Estimated by a model fitted to DFT

{"formula": "4H-SiC", "case": "Co substituting for C paired with Sc substituting for Si", "xc": "ML-predicted HSE06", "binding energy evaluated at the valence band's top [eV]": 1.75}